{"compound": "WRh2Ga", "space_group": "P4/mmm", "method": "ML-r2SCAN", "absorptive part of the interband relative permittivity at 0.5 eV": 19}
{"compound": "Y3Ag14Pt2Au3", "space_group": "I-4", "method": "ML-r2SCAN", "λ × ρ0 [×10⁻¹⁶ Ω m²]": 19}